Surrogate-model predictions

Crystal, Symmetry, Case, Theory, Result
alpha-Al2O3, R-3c, one Fe atom in place of a host Al atom paired with one La atom in place of a host Al atom at nearest-neighbour distance, ML-estimated HSE06, energy released by the reaction Fe_Al(-2) + La_Al(0) → Fe_Al–La_Al(-2) 0.44 eV
bixbyite In2O3, -, nearest-neighbour pair of C at a site normally held by O and the Cr interstitial, ML-estimated HSE06, binding energy (positive if they attract) (between neutral defects) 1.73 eV
4H-SiC, P63mc, Ag_C-B_Si complex, ML-HSE06, charge-conserving binding energy for Ag_C(-1) + B_Si(-1) → Ag_C–B_Si(-2) 1 eV
quartz-type GeO2, -, single Mg atom replacing Ge paired with an interstitial F atom at nearest-neighbour distance, ML-estimated HSE06, charge-conserving binding energy for Mg_Ge(-1) + F_i(-1) → Mg_Ge–F_i(-2) 0.28 eV
diamond, -, nearest-neighbor pair of interstitial H and a B_C substitution, estimated HSE06, stabilization energy of the pair in B_C(-1) + H_i(0) → B_C–H_i(-1) -0.21 eV
CaF2, Fm-3m, Y_Ca substitution beside substitutional Ge on the Ca sublattice, surrogate HSE06, binding energy (positive if they attract) (between neutral defects) 1.7 eV
alpha-quartz SiO2, P3221, Br_O-Zn_Si pair, ML-HSE06, neutral binding energy 6.78 eV
zinc-blende InP, -, Nb substituting for In and one As atom in place of a host In atom on neighbouring sites, ML-predicted HSE06, "binding energy, neutral complex from neutral partners 0.32 eV"
diamond cubic Si, -, complex of a substitutional Al dopant and vanadium in an interstitial position, estimated HSE, binding energy E_b (positive if bound) for Al_Si[-] + vanadium_i[2+] + h⁺ -> (Al_Si–vanadium_i)[2+] 1.19 eV
monoclinic ZrO2, -, phosphorus on the zirconium site beside germanium in place of one zirconium atom, ML-HSE06, charge-neutral pair binding energy 1.04 eV
polar orthorhombic HfO2, -, nearest-neighbour configuration of the Sn-on-Hf substitution and W at a site normally held by Hf, ML-predicted HSE06, pair binding energy (Sn_Hf(-2) + W_Hf(0) → Sn_Hf–W_Hf(-2)) 0.14 eV
cubic BAs, F-43m, nearest-neighbor pair of interstitial sodium and an In_B substitution, ML-predicted HSE06, binding energy evaluated at the conduction band's bottom 0.24 eV